Sr solute in Ru at 850 K by ML-r2SCAN => ΔG_seg (bulk → GB) -1.64 eV